Machine-learning estimates, not calculations

When BaMg2Sb2(10-11) (P-3m1) on top of BaSiF6(11-20) (R-3m) is calculated with ML-r²SCAN+rVV10, the work of separation is 0.37 J/m².

When V(100) (Im-3m) on top of Li(110) (Im-3m) is calculated with ML-r²SCAN+rVV10, the work of separation is 1.87 J/m².

When Hf(0001) on Ti-ended Ti2SnC(0001) (211 MAX structure) is calculated with ML-r²SCAN+rVV10 (remark: this method has passed no lab check, and failed one on pairs that react), the work of separation is 4.02 J/m².

When P4/nmm LaCuOSe(101) on Pnma BaCu2S2(001) is calculated with ML-r²SCAN+rVV10, the work of separation is 1.4 J/m².

When TiSi2(001) (Fddd) on top of AuBr(001) (P42/ncm) is calculated with ML-r²SCAN+rVV10 (remark: this method failed a lab check: work of separation), the work of separation is 0.68 J/m².

When Pt3Te4(0001) (R-3m) on top of RhTe(10-10) (P63/mmc) is calculated with ML-r²SCAN+rVV10, the work of separation is 0.42 J/m².

We ran ML-r²SCAN+rVV10 on Pm-3m LaMg(110) on Pm-3m Ni3Si(110) and found that its work of separation is 3.67 J/m².

We ran ML-r²SCAN+rVV10 on Mn2Au(001) (I4/mmm) on top of Rb2O(110) (Fm-3m) (remark: this method failed a lab check: work of separation) and found that its work of separation is 1.21 J/m².

When PtGe(001) (Pnma) on top of TiSb2(110) (I4/mcm) is calculated with ML-r²SCAN+rVV10, the work of separation is 1.9 J/m².

We ran ML-r²SCAN+rVV10 on Al(111) on BaWO4(101) (scheelite structure) (remark: this method failed a lab check: a work of adhesion's change between two substrates) and found that its work of separation is 0.58 J/m².

We ran ML-r²SCAN+rVV10 on TiO(001) (C2/m) on top of Mg2GeO4(111) (Fd-3m) (remark: this method failed a lab check: work of separation) and found that its work of separation is 2.41 J/m².

When MgB-terminated aluminium diboride-type MgB2(10−14) with a Fe(110) overlayer is calculated with ML-r²SCAN+rVV10 (remark: this method has passed no lab check, and failed one on pairs that react), the work of separation is 3.44 J/m².

We ran ML-r²SCAN+rVV10 on TiW(100) (Fd-3m) [bcc (100)] on top of TiSe(10-10) (P63/mmc) and found that its work of separation is 2.41 J/m².

We ran ML-r²SCAN+rVV10 on MgB2(0001) (P6/mmm) on top of Cu(111) (Fm-3m) and found that its work of separation is 3.93 J/m².

When MoP(10-11) (P-6m2) on top of Mg2PN3(100) (Cmc21) is calculated with ML-r²SCAN+rVV10 (remark: this method failed a lab check: work of separation), the work of separation is 1.23 J/m².

We ran ML-r²SCAN+rVV10 on Nb3B2(110) (P4/mbm) on top of CuAu(001) (P4/mmm) and found that its work of separation is 3.99 J/m².

We ran ML-r²SCAN+rVV10 on CuS(0001) (P63/mmc) on top of WSi2(001) (I4/mmm) and found that its work of separation is 2.14 J/m².

We ran ML-r²SCAN+rVV10 on Sm(0001) (P63/mmc) on top of AlF3(0001) (R-3c) (remark: this method failed a lab check: work of separation) and found that its work of separation is 1.03 J/m².

We ran ML-r²SCAN+rVV10 on Fm-3m YSe(100) on Pm-3m ThRh3(111) and found that its work of separation is 2.25 J/m².

When Ir3Si(101) (I4/mcm) on top of PbBr2(001) (Pnma) is calculated with ML-r²SCAN+rVV10 (remark: this method failed a lab check: work of separation), the work of separation is 1 J/m².

We ran ML-r²SCAN+rVV10 on Pm-3m NdCd(110) on Fdd2 Sr3P4(110) (remark: this method failed a lab check: work of separation) and found that its work of separation is 1.38 J/m².

We ran ML-r²SCAN+rVV10 on GaSe(0001) (P-6m2) on top of SrZnO2(100) (Pnma) and found that its work of separation is 0.27 J/m².

When Ru4Si3(001) (Pnma) on top of K2HgO2(001) (I4/mmm) is calculated with ML-r²SCAN+rVV10 (remark: this method failed a lab check: work of separation), the work of separation is 1.42 J/m².

We ran ML-r²SCAN+rVV10 on PdCu3(110) (Pm-3m) on top of Ti2GaN(10-10) (P63/mmc) and found that its work of separation is 2.09 J/m².

We ran ML-r²SCAN+rVV10 on Hf3Te2(001) (I4/mmm) on top of NbGa3(112) (I4/mmm) and found that its work of separation is 0.92 J/m².

When Si(111) (Fd-3m) on top of TlSbTe2(0001) (R-3m) is calculated with ML-r²SCAN+rVV10, the work of separation is 0.74 J/m².

When Fd-3m TiW(100) [bcc (100)] on Pnma CaSc2O4(001) is calculated with ML-r²SCAN+rVV10 (remark: this method failed a lab check: work of separation), the work of separation is 2.33 J/m².

When Zr5Si3(10-10) (P63/mcm) on top of Ir(111) (Fm-3m) is calculated with ML-r²SCAN+rVV10, the work of separation is 5.35 J/m².

When Tl(10-10) (P63/mmc) on top of YB4(100) (P4/mbm) is calculated with ML-r²SCAN+rVV10, the work of separation is 1.5 J/m².

When F-43m GaN(110) on P-4m2 InGaSb2(112) [zincblende (110)] is calculated with ML-r²SCAN+rVV10, the work of separation is 1.11 J/m².

When Pt3Ge(101) (I4/mcm) on top of MgPSe3(0001) (R-3) is calculated with ML-r²SCAN+rVV10 (remark: this method failed a lab check: work of separation), the work of separation is 0.67 J/m².

When Zr5Si3(10-10) (P63/mcm) on top of YScO3(100) (Pnma) is calculated with ML-r²SCAN+rVV10 (remark: this method failed a lab check: work of separation), the work of separation is 2.23 J/m².